Approximate values from a learned model for known or invented materials:

Calculations on Y₆Ge₂PSe₃ (C2/m) with ML-r2SCAN+rVV10 yield a lowest-energy plasmon of 11.1 eV.
With ML-r2SCAN, we obtain for Pr2Ga3 (Fdd2) a lowest-energy plasmon of 13.1 eV.
With ML-r2SCAN, we obtain for Hf₆Zn₈Pd₄Pt (Pmc2₁) a lowest-energy plasmon of 14.3 eV.
Calculations on Y₃Pt₄Sb₄ (Immm) with ML-r2SCAN yield a lowest-energy plasmon of 14.7 eV.